{"compound": "glassy aluminum silicon oxynitride (Al0.51Si0.49O1.004N0.494)", "method": "ML-r²SCAN with HSE06's shift", "remark": "a learned potential made the glass; this method failed a lab check", "predicted Tauc optical gap [eV]": 5.30}
{"compound": "SiRhBe2", "space_group": "Fm-3m", "method": "ML-DFT-PBEsol", "intrinsic resistivity at 300 K [μΩ-cm]": 12.8}
{"compound": "tetragonal P6RuW5", "space_group": "I4/mmm, no. 139", "method": "ML-DFT (r2SCAN)", "predicted band gap [eV]": 0.00}
{"compound": "trigonal Ir2Ru", "space_group": "P-3m1, no. 164", "method": "ML-DFT (r2SCAN)", "predicted band gap [eV]": 0.00}